Surrogate-model predictions

formula, theory, remark, result
Pm-3n Cr3Si(110) on Pm-3m Sc3InN(110), ML-estimated r2SCAN+rVV10, -, ideal work of separation (W_sep) 3.9 J/m²
Pna21 BeSiN2(010) on Pnnm OsSb2(101), ML-estimated r2SCAN+rVV10, -, ideal work of separation (W_sep) 1.9 J/m²
I4/m Ba2CaWO6(110) on Pa-3 PtAs2(100), ML-estimated r2SCAN+rVV10, -, ideal work of separation (W_sep) 1.3 J/m²
P63/mmc Ti2GaN(0001) on Pm-3m MgPd(110), ML-estimated r2SCAN+rVV10, -, ideal work of separation (W_sep) 3.7 J/m²
P-3m1 Ta2C(01-11) on Pm-3m Ba3SnO(100), ML-estimated r2SCAN+rVV10, -, ideal work of separation (W_sep) 2 J/m²
Pd(111) on LaPO4(010) (monazite structure), ML-estimated r2SCAN+rVV10, this method failed a lab check: a work of adhesion's change between two substrates, separation work 0.7 J/m²
Im-3m Mo(100) on P-3m1 MgI2(01-11), ML-estimated r2SCAN+rVV10, this method failed a lab check: work of separation, ideal work of separation (W_sep) 1.2 J/m²
Rh(001) on scheelite-type BaWO4(101), ML-estimated r2SCAN+rVV10, this method failed a lab check: a work of adhesion's change between two substrates, separation work 0.9 J/m²
P2_1/c MoO2(100) on Pm-3m VIr3(111), ML-estimated r2SCAN+rVV10, -, ideal work of separation (W_sep) 2.8 J/m²
Fm-3m LaH2(110) on Pnma LaGaO3(001), ML-estimated r2SCAN+rVV10, this method failed a lab check: work of separation, ideal work of separation (W_sep) 1.4 J/m²
R-3m Bi(0001) on Fm-3m Co2MnSi(111), ML-estimated r2SCAN+rVV10, -, ideal work of separation (W_sep) 2 J/m²
Pb(001) on anti-CdI2-type Nb2C(01−12), ML-estimated r2SCAN+rVV10, "this method has passed no lab check, and failed one on pairs that react", separation work 2.2 J/m²
Fm-3m Ni(110) on I-43m Li3NbO4(110), ML-estimated r2SCAN+rVV10, this method failed a lab check: work of separation, ideal work of separation (W_sep) 1.1 J/m²
P6/mmm HfB2(0001) on Immm RbO(013), ML-estimated r2SCAN+rVV10, this method failed a lab check: work of separation, ideal work of separation (W_sep) 0.6 J/m²
Pm-3m LaZn(110) on I4_1/amd Sn(100), ML-estimated r2SCAN+rVV10, -, ideal work of separation (W_sep) 1.8 J/m²
P-4m2 InGaSb2(001) [zincblende (100)] on P6_3mc BeO(11-20), ML-estimated r2SCAN+rVV10, -, ideal work of separation (W_sep) 0.5 J/m²
P4/mbm Ta3B2(100) on Pnma PtGe(101), ML-estimated r2SCAN+rVV10, -, ideal work of separation (W_sep) 3.7 J/m²
P-3m1 Ta2C(10-10) on Cmc2_1 K2S3(110), ML-estimated r2SCAN+rVV10, this method failed a lab check: work of separation, ideal work of separation (W_sep) 2.4 J/m²
P6_3/mcm Zr5Al3C(10-10) on F-43m TiNiSn(110), ML-estimated r2SCAN+rVV10, this method failed a lab check: work of separation, ideal work of separation (W_sep) 3.1 J/m²
P63/mmc ZrNi3(0001) on P6/mmm ThIr5(0001), ML-estimated r2SCAN+rVV10, -, ideal work of separation (W_sep) 5.4 J/m²
Pca2_1 CoAsS(010) on Pnma Sb2Se3(100), ML-estimated r2SCAN+rVV10, -, ideal work of separation (W_sep) 0.5 J/m²
Fm-3m InTe(111) on R-3m Th3N4(0001), ML-estimated r2SCAN+rVV10, this method failed a lab check: work of separation, ideal work of separation (W_sep) 0.7 J/m²
Fddd Ag2SeO4(001) on R-3m B6As(01-12), ML-estimated r2SCAN+rVV10, -, ideal work of separation (W_sep) 3.3 J/m²
C2/m TiO(20-1) on I4/mmm MoSi2(110), ML-estimated r2SCAN+rVV10, -, ideal work of separation (W_sep) 2.7 J/m²